These calculated values have been blurred a little, so none is exact

crystal & system & method & thermodynamic charge transition level (0/-1) from the valence band [eV] \\
\hline
polar orthorhombic HfO2 & C_O-Sr_Hf pair & approximate HSE06 & 3.12 \\